Estimates for ideal, clean interfaces

formula  method  remark  work of separation [J/m²]
film of FePt (001) [P4/mmm] on SrY2O4 (100) [Pnma]  surrogate r2SCAN+rVV10  this method failed a lab check: work of separation  0.71